| Crystal | Symmetry | Method | Remark | Result |
|---|---|---|---|---|
| Y3Ni4O4C3 | I4/mmm | ML-r2SCAN | - | resistivity ρ at 300 K 54 micro-ohm cm |
| Sc4Ru | I4/m | ML-r2SCAN | - | modulus of elasticity in shear 35.1 GPa |
| Rh2TaIn | I4/mmm | ML-r2SCAN | - | predicted band gap Eg 0.00 eV |
| Ga0.5Al0.5P/Al0.4375In0.5625As, strained to In0.8125Ga0.1875P (001) | - | ML-HSE06+SOC | this method failed a lab check | Ec(In0.5625Al0.4375As) - Ec(Al0.5Ga0.5P) 0.09 eV |
| C2/m In2Ge2O7(010) on P21 Te2O5(001), fit 2 | - | ML-r2SCAN+rVV10 | this method failed a lab check | interface separation energy 1.10 J/m^2 |
| melt-quenched amorphous Si0.39B0.38Y0.23O1.23N0.31 | - | ML-r2SCAN with HSE06's shift | a learned potential made the glass; this method failed a lab check | predicted Tauc gap 5.30 eV |
| Cr2AlC (0001)/rhombohedral CuAlO2 (01-12) | - | ML-r2SCAN+rVV10 | this method failed a lab check | interface separation energy 2.29 J/m^2 |
| TlBeF3 | Pnma | ML-r2SCAN | - | bulk modulus B 27.7 GPa |
| Nb2GaC (0001)/LiF (100) interface | - | ML-r2SCAN+rVV10 with HSE06 band edges | this method failed a lab check | n-type Schottky barrier 4.97 eV |
| RuAsTe | P21/c | ML-r2SCAN | - | average electron effective mass 1.29 m_0 |
| LaGa2 deposited on Si (100), with In segregated at the interface | - | ML-r2SCAN | - | interface energy 0.63 J/m^2 |
| Nb10Cu6Sn6As11P9 | P-3m1 | ML-r2SCAN | without LO-TO splitting | top zone-centre optical mode 383 cm^-1 |